Estimated by a model fitted to DFT

When a nearest-neighbor pair of an O atom at an interstitial site and Re on the Be site in wurtzite BeO [P63mc] is calculated with ML-estimated HSE06, the binding energy associated with Re_Be(+3) + O_i(0) → Re_Be–O_i(+3) is 0.05 eV.